Crystal	Space group	Case	Functional	Remark	Result
tetragonal Zr4Al3Cr3Pd5Au	#129	-	ML-r2SCAN meta-GGA	-	real permittivity ε′ at 633 nm 3.2
tetragonal Ba2Ag3BiSb4	#115	-	ML-r2SCAN+rVV10	-	ωp,min 0.71 eV
NaB6P2H3O15	P-1	at 300 K	ML-r2SCAN meta-GGA	-	mode-heat-capacity-weighted average anharmonic linewidth as a percentage of frequency 3.20
trigonal NaGa3SnP4	#156	neutral V(Sn) defect, in the tin-rich limit	ML-r2SCAN meta-GGA	-	formation energy before relaxation 2.94 eV
PaWSeO8F	P-3m1	-	ML-r2SCAN shifted to the HSE06 gap	-	refractive index for 589 nm light polarised normal to the c axis 1.99
triclinic Cu3Mo4Al2	#2	-	ML-r2SCAN meta-GGA	-	lowest plasmon energy 19.3 eV
Y2Pt3W	Fmmm	-	ML-r2SCAN meta-GGA	-	density of states at the Fermi level 0.61 per eV per atom
monoclinic Na3Ca3InP4	#12	-	ML-r2SCAN meta-GGA	-	cohesive energy Ec 3.19 eV/atom
triclinic K2MgGe2O6	#2	-	ML-r2SCAN meta-GGA	-	vibrational free energy F_vib at T = 298 K 33 meV atom⁻¹
monoclinic K2Cs3AuO4	#12	-	ML-r2SCAN+SOC	-	spin-orbit-induced spin splitting in the conduction band 0.0 meV
orthorhombic La2InAl	#44	-	ML-r2SCAN meta-GGA	-	formation energy per atom including spin-orbit coupling -0.50 eV/atom
orthorhombic ThMoB4	#65	-	ML-r2SCAN meta-GGA	-	ratio of absorption cross-section to particle volume for a small sphere suspended in water at wavelengths of 700 to 1350 nm 5.26 μm²/μm³
tetragonal NbW8	#139	-	ML-r2SCAN meta-GGA	-	real permittivity ε′ at 633 nm -0.2
Mn3Ti3Te2O16	Cm	-	ML-r2SCAN+U shifted to the HSE06 gap	-	refractive index along the c axis at 589 nm 2.22
monoclinic Nb4Rh2Te13	#12	-	ML-r2SCAN meta-GGA	-	CIE 1976 lightness 71.5
tetragonal ErCu4Al8	#139	-	ML-r2SCAN meta-GGA	4f levels left out	estimated fundamental gap including spin–orbit effects 0.00 eV